At the ML-r²SCAN+rVV10 level, S15Sb3ScV2 [P2_13] shows an effective mass of holes of 8.0 mₑ.